A fitted model's guesses for real and hypothetical materials:

ML-r2SCAN+rVV10 run on amorphous Si51Ta49 oxide (remark: a learned potential made the glass) finished: density = 4.86 g/cm³
ML-r2SCAN+rVV10 run on Y17.3Si15.5Al4.1O63.1 glass (remark: a learned potential made the glass) finished: density = 3.91 g/cm³
ML-r2SCAN+rVV10 run on Sn23Ga6.7In5.7O64.6 glass (remark: a learned potential made the glass) finished: density = 6.46 g/cm³
ML-r2SCAN+rVV10 run on amorphous Cr56Ga29Ti8Si7 oxide (remark: a learned potential made the glass) finished: density = 4.08 g/cm³
ML-r2SCAN+rVV10 run on Ti28.8Al5.5O65.8 glass (remark: a learned potential made the glass) finished: density = 3.83 g/cm³
ML-r2SCAN run on glassy cobalt-iron-aluminum-boron (36 at.% Co, 23 at.% Fe, 6 at.% Al and 35 at.% B) (remark: a learned potential made the glass) finished: density = 7.14 g/cm³
ML-r2SCAN+rVV10 run on tellurium-selenium glass (5 at.% Te and 95 at.% Se) (remark: a learned potential made the glass) finished: density = 4.28 g/cm³
ML-r2SCAN+rVV10 run on amorphous Sn45Al40In15 oxide (remark: a learned potential made the glass) finished: density = 5.56 g/cm³
ML-r2SCAN+rVV10 run on Sn26.3Te4In2Ti1.3O66.3 glass (remark: a learned potential made the glass) finished: density = 6.32 g/cm³
ML-r2SCAN+rVV10 run on germanium-silicon-antimony-sulfur glass (64 at.% Ge, 13 at.% Si, 7 at.% Sb and 16 at.% S) (remark: a learned potential made the glass) finished: density = 4.54 g/cm³
ML-r2SCAN+rVV10 run on B15.5Si11.1Sr9.5Sc3.6O60.3 glass (remark: a learned potential made the glass) finished: density = 3.01 g/cm³
ML-r2SCAN+rVV10 run on amorphous In79Zn8Ge8Hf5 oxide (remark: a learned potential made the glass) finished: density = 6.79 g/cm³
ML-r2SCAN run on glassy iron-cobalt-boron (42 at.% Fe, 25 at.% Co and 33 at.% B) (remark: a learned potential made the glass) finished: density = 7.41 g/cm³
ML-r2SCAN+rVV10 run on Al19.8Ti7Si6.6Hf3.3O63.4 glass (remark: a learned potential made the glass) finished: density = 3.83 g/cm³
ML-r2SCAN+rVV10 run on In26Ge11.7O62.3 glass (remark: a learned potential made the glass) finished: density = 6.16 g/cm³
ML-r2SCAN+rVV10 run on amorphous Ge16Te23Se61 (remark: a learned potential made the glass) finished: density = 4.60 g/cm³